crystal & symmetry & case & method & remark & result \\
\hline
Sc2CrN6 & P6/mmm & - & ML-DFT (PBEsol) & - & resistivity at 300 K 61 μΩ cm \\
Ag1 In1 Mg2 Te4 & I$\bar{4}$2m & $\mathrm{Al_{In}}$ defect & ML-r2SCAN+rVV10 with HSE06 band edges & further charges may be stable & transition level above valence band (+1/0) 0.0 eV \\
(1 0 0) Ge1 Pd1 Sr1 Zn2 surface & Imm2 & - & ML-r2SCAN+rVV10 & - & work function 3.8 eV \\
Ag1 Fe1 & P$\bar{3}$m1 & - & ML-r2SCAN meta-GGA & - & resistivity at 300 K 6 μΩ cm \\
ordered CuInTe$_{1.5}$S$_{0.5}$ & C2 & $\mathrm{Sn_{In}}$ defect & ML-DD-RSH-CAM & further charges may be stable & transition level above valence band (+1/0) 1.0 eV \\
(1 0 0) Ca1 Gd4 N4 O1 surface & I4/m & from the bulk band edges & ML-r2SCAN meta-GGA & - & ionization potential 3.1 eV \\
AlAs$_{0.3125}$P$_{0.6875}$/GaP, strained to GaAs (001) & - & - & ML-HSE06+SOC & this method failed a lab check & hole barrier from the first layer into the second -0.5 eV \\
HfW on amorphous HfO2 with 2 O/nm² between them & - & - & ML-r2SCAN meta-GGA & a learned potential made the glass; this method failed a lab check & effective work function 3.7 eV \\
Mg1 N2 O6 & P321 & - & ML-r2SCAN meta-GGA & - & bulk modulus 36 GPa \\
Cd$_{0.1875}$Mg$_{0.8125}$Te/Hg$_{0.5}$Mg$_{0.5}$S$_{0.125}$Se$_{0.125}$Te$_{0.75}$, strained to CdTe (110) & - & - & ML-HSE06+SOC & this method failed a lab check & hole barrier from the first layer into the second -0.4 eV \\
Nb2 Ni4 O13 Ti3 & P4/mmm & - & ML-r2SCAN+U & - & plasma frequency 1.5 eV \\
Rh8 Ta1 & I4/mmm & - & ML-r2SCAN meta-GGA & - & predicted band gap 0.0 eV \\